K₂CuVS₄ (space group I4̄2m, #121) by ML-hybrid DFT (HSE06) => estimated band gap Eg 2.0 eV
CuTiRuO₆ (space group Pc, #7) by ML-hybrid DFT (HSE06) => estimated band gap Eg 1.0 eV
NbMo₃O₁₁ (space group P2₁/m, #11) by ML-hybrid DFT (HSE06) => estimated band gap Eg 0.0 eV
Mg₈Ga₁₆Si₇CAs₃₂ (space group I4̄2m, #121) by ML-hybrid DFT (HSE06) => estimated band gap Eg 1.4 eV
In₅Te₂AsSe₉S₁₄ (space group Cc, #9) by ML-hybrid DFT (HSE06) => estimated band gap Eg 1.9 eV
La₂Zr₂O₇ (space group P2₁, #4) by ML-hybrid DFT (HSE06) => estimated band gap Eg 5.6 eV
RbSc₃Hf₂N₆ (space group P6₃/mmc, #194) by ML-hybrid DFT (HSE06) => estimated band gap Eg 1.8 eV
V₃Ge₂Pt₄SeS₉ (space group P1̄, #2) by ML-hybrid DFT (HSE06) => estimated band gap Eg 0.2 eV
LiTbS₂ (space group R3̄m, #166) by ML-hybrid DFT (HSE06) (remark: 4f levels left out) => estimated band gap Eg 2.8 eV
Tb₁₀AsNO₁₀ (space group P1, #1) by ML-hybrid DFT (HSE06) (remark: 4f levels left out) => estimated band gap Eg 0.3 eV
Cu2SnV3(PO4)6 (space group P1) by ML-hybrid DFT (HSE06) => estimated band gap Eg 0.8 eV
C₁₃H₂₄ClNO (space group P1̄, #2) by ML-hybrid DFT (HSE06) => estimated band gap Eg 5.4 eV
Li₁₀W₈O₂₉ (space group C2/m, #12) by ML-hybrid DFT (HSE06) => estimated band gap Eg 4.5 eV
SrInAg4SbF18 (space group P-3m1) by ML-DD-r²SCANH => estimated band gap Eg 2.9 eV
Cu₂₀Se₉S₅O₆ (space group P3, #143) by ML-hybrid DFT (HSE06) => estimated band gap Eg 0.0 eV
Sn₃TaSe₂ (space group P6₃/mmc, #194) by ML-hybrid DFT (HSE06) => estimated band gap Eg 0.0 eV